KSr3(CO3)4 (R32)
functional: ML-DFT (r2SCAN)
formation energy per atom: -2.19 eV/atom

junction between InxGa1−xAs (x = 0.9375) and Al0.9375Ga0.0625As0.6875Sb0.3125 on a (001) InAs0.875P0.125 substrate
functional: ML-HSE06 with spin–orbit coupling
remark: this method failed a lab check
conduction-band offset (Al0.9375Ga0.0625As0.6875Sb0.3125 minus In0.9375Ga0.0625As): 0.97 eV